Surrogate-model predictions

1. MgO (Fm-3m), Cd migration by the interstitial mechanism, rock-salt, charge +2: ML-estimated hybrid DFT (HSE06) migration barrier 0.91 eV
2. alpha-Al2O3 (R-3c), Be on Al's site next to Y on Al's site: surrogate hybrid DFT (HSE06) (remark: shallow levels aren't counted) (+2/+1) CTL above the VBM 0.33 eV
3. 4H-SiC (#186), Au–S complex (Au<sub>C</sub>–S<sub>Si</sub>): ML-predicted hybrid DFT (HSE06) (remark: shallow levels aren't counted) (−1/−2) CTL below the CBM 0.03 eV
4. cubic Y2O3 (Ia-3), Nb on Y's site next to a vacancy of O: ML-predicted hybrid DFT (HSE06) (remark: shallow levels aren't counted) (0/−1) CTL above the VBM 5.19 eV
5. ZnTe, Sn interstitial migration, q = -2: ML-estimated hybrid DFT (HSE06) migration barrier 1 eV
6. rutile GeO2 (P42/mnm), Na on Ge's site next to Se on O's site: ML-estimated hybrid DFT (HSE06) (remark: shallow levels aren't counted) (+4/+3) CTL above the VBM 0.05 eV
7. AlN, As–Ga complex (As<sub>N</sub>–Ga<sub>Al</sub>): ML-predicted hybrid DFT (HSE06) (remark: shallow levels aren't counted) (+1/0) CTL above the VBM 1.3 eV
8. m-HfO<sub>2</sub>, Zr–H complex (Zr<sub>Hf</sub>–H<sub>i</sub>): ML-predicted hybrid DFT (HSE06) (remark: shallow levels aren't counted) (+1/−1) CTL above the VBM 4 eV